Estimates, from a fitted model

For each compound: ML-estimated enthalpy of formation [eV/atom]; ML-estimated polycrystalline Young's modulus [GPa]; ML-estimated bulk modulus [GPa]
Bi12.5Sm1.58ReO24.42 = -1.6 79 68
sodium hexafluorogallate (Na3GaF6) = -3.1 63 48
hexagonal B1 O12 P3 Sc2 (space group P6_3/m) = -3.0 112 71
dinickel germanide (Ni2Ge) = -0.31 135 180
ZrBr2.82Cl0.05 = -1.6 24.7 17
H2 S5 Si1 Zn2 = -0.76 50.0 39
In2Ni3 = -0.22 145 130
tetragonal Eu5 Ge3 (space group P4/ncc) = -0.8 58 38